## Ca6La6Hf2Br4O17 in P4/nmm
ML-r²SCAN results
hole effective mass m_h*: 2.02 m0

## Y2AgAlS5 (yttrium silver aluminum sulfide) in Cmc21, No. 36
ML-HSE06 results
estimated energy band gap: 2.29 eV

## Mo2Si2O7 in P21/c
ML-r²SCAN+U and PBEsol+U results
high-frequency dielectric constant: 3.87

## GaAs0.6875P0.3125/Ge0.9375Sn0.0625 on GaAs(001)
ML-HSE06 + spin-orbit coupling results
remark: this method failed a lab check
valence-band edge of GaAs0.6875P0.3125 above that of Ge0.9375Sn0.0625: -0.79 eV

## LaYGa6Ni2Pt2 in P6/mmm, (21-31) surface
ML-RPBE results
E_ad of H using RPBE: -0.32 eV

## alpha-chromium, isolated Ru solute atom
ML-r²SCAN results
heat of solution with respect to the pure elemental solute: 0.41 eV

## Zr4MoN4 (zirconium molybdenum nitride) in I4/m, No. 87
ML-r²SCAN results
intrinsic resistivity at 300 K: 38.5 μΩ·cm

## 1L-GeS in contact with 1T-TaSe2
ML-r²SCAN+rVV10 results
W_ad (unrelaxed): 0.32 J/m2